Task: estimate the ML-r2SCAN+rVV10 shifted to the HSE06 gap result for scheelite-type sodium bismuth tungstate [I4̄, #82].
Answer: Abbe number 25.7

Q: What does ML-DFT-r2SCAN give for GaZr₃ [Imm2, #44]?
A: The rms Fermi velocity is 3.07 ×10⁵ m/s.

Task: estimate the ML-DFT-r2SCAN result for CaCuZnIn2 [I-4m2].
Answer: resistivity times mean free path along best axis 10.7 ×10⁻¹⁶ Ω m²

Task: estimate the ML-r2SCAN+rVV10 shifted to the HSE06 gap result for Br₂Fe₂SeTe [P1, #1].
Answer: birefringence at 589 nm 0.98

Task: estimate the ML-r2SCAN+rVV10 and r2SCAN result for Se₄Sn₃Sr [Pm, #6].
Answer: hole Frohlich coupling 0.65

Task: estimate the ML-DFT-r2SCAN result for NiScZr₂ [Cmcm, #63].
Answer: elastic constant (C33) 137 GPa

Task: estimate the ML-DFT-HSE06 result for Zn2TeF8 [C2/m].
Answer: refractive index 1.633

Task: estimate the ML-r2SCAN+rVV10 shifted to the HSE06 gap result for ClF₇S₈Sm₈ [P222, #16] (remark: 4f levels left out).
Answer: predicted onset above band gap 0.569 eV